Sc4NiPd3 in Im-3m, #229 was studied in ML-DFT-HSE06, where its estimated band gap equals 0.0 eV.
Within ML-DFT-HSE06, Li8Al6TcAg6HgO19 in P-1, #2 is found to have an estimated band gap of 2.3 eV.